Machine-learning estimates, not calculations

[ML-r2SCAN+rVV10] tetragonal AgLaOS(001) with an orthorhombic BaZnOS(010) overlayer: work of separation = 0.59 J/m²